Compound, Symmetry, System, Functional, Remark, Result
La3Sc3InSn9Sb, Pmmm, -, ML-DFT-r2SCAN, -, Drude plasma energy ħΩ_p 4.3 eV
R-3c AlF3 (10-11) covered by P21/m V2O5 (001), -, -, ML-r2SCAN+rVV10, this method failed a lab check, work of separation 0.4 J/m2
amorphous Hf44Si30Mg26 oxide, -, -, ML-r2SCAN with HSE06's shift, a learned potential made the glass; this method failed a lab check, predicted Eg (Tauc) 5.9 eV
LiCaCu(112) surface, Pnma, -, ML-DFT-r2SCAN, -, work function 3.0 eV
CaPb7Ti12O32(11-1) surface, Cm, -, ML-r2SCAN+rVV10, -, surface energy σ 0.9 J/m2
Cs2MnAuSe4, Amm2, Ba-for-Mn substitution (BaMn), ML-DFT-HSE06, further charges may be stable, (0/-1) level relative to the valence band maximum 0.9 eV
KAlSiO4, P63, "interstitial O diffusion, ion charge: -2, path: the easiest", ML-r2SCAN on a learned potential's paths, -, E_mig 0.9 eV
a-Ta58B15N27, -, -, ML-DFT-r2SCAN, a learned potential made the glass, ΔE_form -0.6 eV per atom